Properties predicted by machine learning (not calculations).

Q: What does ML-r2SCAN+rVV10 give for amorphous Ta0.56W0.44O2.72 (remark: a learned potential made the glass)?
A: The formation energy is -2.64 eV/atom.

Q: What does ML-r2SCAN+rVV10 give for In₂₄.₃Hf₇.₉Zr₅.₂O₆₂.₆ glass (remark: a learned potential made the glass)?
A: The formation energy is -2.51 eV/atom.

Q: What does ML-r²SCAN give for glassy iron-tantalum-silicon-boron (75 at.% Fe, 8 at.% Ta, 6 at.% Si and 11 at.% B) (remark: a learned potential made the glass)?
A: The formation energy is 0.03 eV/atom.

Q: What does ML-r2SCAN+rVV10 give for tantalum-carbon-nitrogen-hydrogen glass (51 at.% Ta, 14 at.% C, 6 at.% N and 29 at.% H, 1.951 g/cm3) (remark: a learned potential made the glass)?
A: The formation energy is -0.25 eV/atom.

Task: estimate the ML-r2SCAN+rVV10 result for Te₂₁.₃Ge₁₂O₆₆.₇ glass (remark: a learned potential made the glass).
Answer: formation energy -1.31 eV/atom

Task: estimate the ML-r²SCAN result for glassy cobalt-niobium-tantalum-boron (86 at.% Co, 4 at.% Nb, 3 at.% Ta and 7 at.% B) (remark: a learned potential made the glass).
Answer: formation energy 0.08 eV/atom

Task: estimate the ML-r²SCAN result for amorphous Mn35Co29B36 (remark: a learned potential made the glass).
Answer: formation energy -0.09 eV/atom

Task: estimate the ML-r²SCAN result for amorphous Fe54B39Cu7 (remark: a learned potential made the glass).
Answer: formation energy 0.00 eV/atom

Task: estimate the ML-r2SCAN+rVV10 result for Ti₁₅.₂Al₁₅.₂La₆.₇O₆₃ glass (remark: a learned potential made the glass).
Answer: formation energy -3.39 eV/atom

Q: What does ML-r2SCAN+rVV10 give for amorphous Ba68Al32 oxide (remark: a learned potential made the glass)?
A: The formation energy is -3.10 eV/atom.

Q: What does ML-r2SCAN+rVV10 give for amorphous Sb17Ge10Te63Se10 (remark: a learned potential made the glass)?
A: The formation energy is 0.02 eV/atom.

Q: What does ML-r2SCAN+rVV10 give for Hf₂₉.₈Si₆.₆Zr₅O₁₀.₆N₄₈.₁ glass (remark: a learned potential made the glass)?
A: The formation energy is -1.97 eV/atom.

Task: estimate the ML-r2SCAN+rVV10 result for amorphous Hf77La13W10 oxide (remark: a learned potential made the glass).
Answer: formation energy -3.55 eV/atom

Task: estimate the ML-r2SCAN+rVV10 result for Ga₁₈.₈Sn₁₁.₇In₇.₂O₆₂.₃ glass (remark: a learned potential made the glass).
Answer: formation energy -1.88 eV/atom

Task: estimate the ML-r2SCAN+rVV10 result for Si₂₅.₁Y₁₁Mg₃.₁O₄₃.₂N₁₇.₆ glass (remark: a learned potential made the glass).
Answer: formation energy -2.65 eV/atom

Task: estimate the ML-r2SCAN+rVV10 result for Sn₂₄.₇Si₅.₈Ga₃.₄O₆₆.₁ glass (remark: a learned potential made the glass).
Answer: formation energy -1.93 eV/atom

Task: estimate the ML-r²SCAN result for glassy nickel-barium-silicon (64 at.% Ni, 28 at.% Ba and 8 at.% Si) (remark: a learned potential made the glass).
Answer: formation energy -0.11 eV/atom

Task: estimate the ML-r2SCAN+rVV10 result for La₁₈.₃Hf₁₆.₆Sr₆.₆O₄₀.₉N₁₇.₅ glass (remark: a learned potential made the glass).
Answer: formation energy -2.99 eV/atom

Q: What does ML-r²SCAN give for glassy iron-cobalt-phosphorus (62 at.% Fe, 28 at.% Co and 10 at.% P) (remark: a learned potential made the glass)?
A: The formation energy is -0.03 eV/atom.

Q: What does ML-r²SCAN give for hafnium-iron-silicon-boron glass (17 at.% Hf, 11 at.% Fe, 55 at.% Si and 17 at.% B) (remark: a learned potential made the glass)?
A: The formation energy is -0.06 eV/atom.

Q: What does ML-r2SCAN+rVV10 give for Hf₂₁.₅Zr₉.₃Ba₃.₈O₆₅.₄ glass (remark: a learned potential made the glass)?
A: The formation energy is -3.68 eV/atom.

Task: estimate the ML-r2SCAN+rVV10 result for amorphous La41Y27Hf18Si14 oxynitride with 22% N (remark: a learned potential made the glass).
Answer: formation energy -3.20 eV/atom

Q: What does ML-r2SCAN+rVV10 give for germanium-arsenic-tellurium-selenium glass (11 at.% Ge, 5 at.% As, 57 at.% Te and 27 at.% Se) (remark: a learned potential made the glass)?
A: The formation energy is 0.03 eV/atom.

Q: What does ML-r2SCAN+rVV10 give for Sn₂₅.₃Al₇.₁Mg₃.₂O₆₄.₄ glass (remark: a learned potential made the glass)?
A: The formation energy is -2.08 eV/atom.